Machine-learning estimates for possibly hypothetical materials (not simulated directly):

Compound	Symmetry	Theory	Remark	Result
SnRh3Ba2 (10-11) surface	R-3m, #166	ML-r²SCAN	-	r²SCAN ΔE_ads(F) -1.94 eV
largely disordered CaMg on amorphous SiO2	-	ML-r²SCAN	a learned potential made the glass	W_sep (unrelaxed) 2.88 J/m^2